Estimated by a model fitted to DFT

α-quartz SiO2 (P3221), Zr on Si's site next to interstitial vanadium (V, which isn't a vacancy) by surrogate HSE06 -> binding energy (> 0 is attractive) for neutral defects 0.67 eV
B4 ZnO, Be-S pair (Be_Zn–S_O) by estimated HSE06 -> binding energy (> 0 is attractive) for (Be_Zn-S_O)[2+] from Be_Zn[0] + S_O[2+] 0.67 eV
zinc blende Si₀.₅Ge₀.₅, C-P pair (C_Ge–P_Si), alloy in an ordered configuration by ML-HSE06 -> binding energy (> 0 is attractive) for (C_Ge-P_Si)[+] from C_Ge[0] + P_Si[+] -0.37 eV
2H-AlN, B-Co pair (B_Al–Coᵢ) by ML-estimated HSE06 -> binding energy (> 0 is attractive) for p-type limit, EF = Ev 0.66 eV
diamond cubic Si, Pt-Ni pair (Pt_Si–Niᵢ) by ML-estimated HSE06 -> binding energy (> 0 is attractive) for EF = Ev + Eg/2 0.53 eV
beta-Ga2O3 (C2/m), vacancy of Ga next to interstitial K by estimated HSE06 -> binding energy (> 0 is attractive) for Fermi level at the host's own trapped hole's level 0.09 eV
wurtzite BeO, Zr-Zr pair (Zr_Be–Zr_Be) by ML-HSE06 -> binding energy (> 0 is attractive) for (Zr_Be-Zr_Be)[+] from Zr_Be[0] + Zr_Be[+] 1.88 eV
alpha-Al₂O₃ (No. 167), Cl-Mn pair (Cl_O–Mn_Al) by ML-estimated HSE06 -> binding energy (> 0 is attractive) for p-type limit, EF = Ev -0.51 eV